# Machine-learning estimates for real and hypothetical materials (not calculations)

tetragonal Os6Ga2C in P4/mmm; ML-DFT-r2SCAN; unscreened Drude plasma frequency ħω_p 4.56 eV